Surrogate-model predictions

rhombohedral ScAlCO(01-12) covered by NaCl-type mercury polonide (100) by ML-r²SCAN+rVV10 (remark: this method failed a lab check: work of separation) -> interface separation energy 1.02 J m-2
rhombohedral indium fluoride (01-12) covered by cubic iron(II,III) oxide (111) by ML-r²SCAN+rVV10 (remark: this method failed a lab check: work of separation) -> interface separation energy 1.32 J m-2